Values estimated by a neural network for known or invented materials (not first-principles results)

[ML-DFT-r2SCAN] ZnSc2Se2S2 (space group F-43m): predicted VBM–CBM gap = 0.98 eV
[ML-r²SCAN+rVV10] amorphous Zn0.51Si0.49 (2.558 g/cm3) (remark: a learned potential made the glass): Young's modulus (Y) = 105 GPa